Properties predicted by machine learning for real and hypothetical materials (not first-principles results).

With ML-r2SCAN, we obtain for Mg4Nb2C (#164) an energy of formation of -0.2 eV per atom.
With ML-r2SCAN, we obtain for RaCu4Se3 (#62) an energy of formation of -0.7 eV per atom.
With ML-PBEsol, we obtain for Cu3SnO5 (P63/mmc) an energy of formation of -0.8 eV per atom.
With ML-r2SCAN, we obtain for Ta2Ru6C (#225) an energy of formation of -0.3 eV per atom.